Estimates, from a fitted model

For each compound: ML-estimated fundamental band gap [eV]; ML-estimated heat conductivity [W/(cm K)]; ML-estimated formation enthalpy [eV atom⁻¹]
CaC₂(ON)₂ = 4.70 0.044 -1.28
Mg₂Ge₀.₉₇N₀.₀₃ = 0.70 0.049 -0.36
Mn3Na2S8Si2 = 3.06 0.018 -1.10
Gd₂InCoO₆ = 2.36 0.035 -2.73
La3GaO6 = 5.09 0.028 -3.42
Cs0.8Rb0.2MgCl3 = 8.14 0.0073 -2.32
Bi₀.₂₉Sb₁.₇₁Te₃ [R-3m] = 0.20 0.012 -0.13
K₅AsSO₄ = 3.33 0.010 -1.71
Ti0.99Pt0.01O2 = 3.13 0.077 -3.24
AsPAu = 0.84 0.024 -0.06
Ag₀.₉K₀.₁Cl = 2.96 0.0034 -0.78
Dy(CuS)₃ = 1.66 0.011 -1.04
Rb₄SnI₆ = 2.91 0.0037 -1.35
Cu₂CdGeS₃.₉₄O₀.₀₆ = 1.98 0.019 -0.52
Na₀.₁K₀.₉H₄F₅ = 10.71 0.016 -1.99
BaYKTe₃ [Cmcm] = 2.25 0.012 -1.71